{"formula": "tetragonal K4Tc2OBr10", "sg": "I4/mmm, tetragonal", "xc": "ML-r2SCAN+rVV10", "valence-band hole effective mass within the ab plane [m0]": 3.8}
{"formula": "trigonal Zn4CdSe5", "sg": "P3m1, trigonal", "xc": "ML-r2SCAN meta-GGA", "valence-band hole effective mass within the ab plane [m0]": 0.63}
{"formula": "tetragonal AgCdInS3", "sg": "I-42d, tetragonal", "xc": "ML-r2SCAN meta-GGA", "valence-band hole effective mass within the ab plane [m0]": 1.01}
{"formula": "tetragonal KAgS", "sg": "P4/nmm, tetragonal", "xc": "ML-r2SCAN+rVV10", "valence-band hole effective mass within the ab plane [m0]": 0.76}
{"formula": "rhombohedral Ca3BeZr6Cl18", "sg": "R-3c, rhombohedral", "xc": "ML-r2SCAN+rVV10", "valence-band hole effective mass within the ab plane [m0]": 9.8}
{"formula": "rhombohedral Al31WO48", "sg": "R3, rhombohedral", "xc": "ML-r2SCAN meta-GGA", "valence-band hole effective mass within the ab plane [m0]": 28.6}
{"formula": "trigonal TlBiMnF6", "sg": "P-31c, trigonal", "xc": "ML-r2SCAN+U+rVV10", "valence-band hole effective mass within the ab plane [m0]": 7.1}
{"formula": "rhombohedral ZnFeTi(AsSe4)3", "sg": "R3c, rhombohedral", "xc": "ML-r2SCAN+U", "valence-band hole effective mass within the ab plane [m0]": 1.51}